## Y6Ti2Cr3Ga4AuC4 in P63mc
ML-r²SCAN results
highest plasma frequency: 2.2 eV

## Li2Ti3Sb3 in P63/mcm
ML-r²SCAN results
highest plasma frequency: 1.5 eV

## Y3Si6Ag2Au in Imm2
ML-r²SCAN results
highest plasma frequency: 3.7 eV

## Y4AlV5Ir4 in Cmmm
ML-r²SCAN results
highest plasma frequency: 2.7 eV

## Cu5GaMg2 in I41/amd
ML-r²SCAN results
highest plasma frequency: 7.9 eV

## CaTiRh2Al in I-4m2
ML-r²SCAN results
highest plasma frequency: 3.6 eV

## Sr2Cu3MgSn4 in P-4m2
ML-r²SCAN results
highest plasma frequency: 5.2 eV

## ZrFe9In2 in R-3m
ML-r²SCAN results
highest plasma frequency: 3.7 eV

## CaLa4Y in P4/mmm
ML-r²SCAN results
highest plasma frequency: 2.9 eV

## Nb3GaSnC2S9 in R3m
ML-r2SCAN+rVV10 results
highest plasma frequency: 2.2 eV

## Ta21Zn2Ni2Bi2S12 in Pmm2
ML-r²SCAN results
highest plasma frequency: 2.5 eV

## ordered Hf0.5Ti0.5PBi in P4mm
ML-r²SCAN results
highest plasma frequency: 5.2 eV

## Ba3ZnNb5O12 in P4/nmm
ML-r²SCAN results
highest plasma frequency: 3.5 eV

## YAl3In3Pt8 in R3m
ML-r²SCAN results
highest plasma frequency: 4.7 eV

## Th3WCo4 in R-3m
ML-r²SCAN results
highest plasma frequency: 3.7 eV

## F2MoPt9 in P4/mmm
ML-r²SCAN results
highest plasma frequency: 4.0 eV

## CeAuIn in P-62m
ML-r²SCAN results
highest plasma frequency: 3.6 eV

## Ca2Ag5Ga5 in Pmmm
ML-r²SCAN results
highest plasma frequency: 6.1 eV

## NbRhNi4 in Cmmm
ML-r²SCAN results
highest plasma frequency: 4.0 eV

## MgSi5Al in P4/mmm
ML-r²SCAN results
highest plasma frequency: 6.2 eV

## Zn2Ag2HgBi2Pt in P2/m
ML-r²SCAN results
highest plasma frequency: 5.7 eV

## ordered Sc2RhIn0.5Ga0.5 in R-3m
ML-r²SCAN results
highest plasma frequency: 4.4 eV

## Sc3Al4Zn4Cu9 in Cm
ML-r²SCAN results
highest plasma frequency: 4.7 eV

## Mn4AuPd3 in Pmmm
ML-r²SCAN results
highest plasma frequency: 4.2 eV